Surrogate-model predictions

Calculations on a monoclinic ZnSiO3(100)/orthorhombic MgB4(001) junction with ML-r2SCAN+rVV10 yield a separation work of 2.45 J/m².
Calculations on a cubic ZrN(100)/rhombohedral BaTiF6(11-20) junction with ML-r2SCAN+rVV10 (remark: this method failed a lab check: work of separation) yield a separation work of 1.29 J/m².
Calculations on a hexagonal LaZn5(10-10)/cubic Si(111) junction with ML-r2SCAN+rVV10 (remark: this method failed a lab check: work of separation) yield a separation work of 2.73 J/m².
Calculations on Cmcm Pd3Te2(110) on Fm-3m Pd(100) with ML-r2SCAN+rVV10 yield a separation work of 2.6 J/m².
With ML-r2SCAN+rVV10, we obtain for a cubic NiAl(110)/rhombohedral RbTbS2(10-14) junction (remark: this method failed a lab check: work of separation) a separation work of 0.92 J/m².
With ML-r2SCAN+rVV10, we obtain for a cubic Rb2O(111)/cubic K2Se(111) junction a separation work of 0.27 J/m².
Calculations on a cubic LaPt2(110)/orthorhombic ZrGe2(010) junction with ML-r2SCAN+rVV10 yield a separation work of 2.87 J/m².
Calculations on Fm-3m NdTe(100) on Fm-3m VN(100) with ML-r2SCAN+rVV10 yield a separation work of 1.21 J/m².
With ML-r2SCAN+rVV10, we obtain for Fm-3m Co2MnGa(110) on I4/mcm Ta2B(001) a separation work of 4.75 J/m².
Calculations on P-4m2 Si3Ge(112) [diamond structure (110)] on Pa-3 SrN2O6(110) with ML-r2SCAN+rVV10 yield a separation work of 1.01 J/m².
With ML-r2SCAN+rVV10, we obtain for a cubic V3Sn(100)/cubic MgAl2O4(100) junction (remark: this method failed a lab check: work of separation) a separation work of 2.19 J/m².
With ML-r2SCAN+rVV10, we obtain for an orthorhombic Cr3C2(001)/hexagonal CuAlO2(10-10) junction (remark: this method failed a lab check: work of separation) a separation work of 1.61 J/m².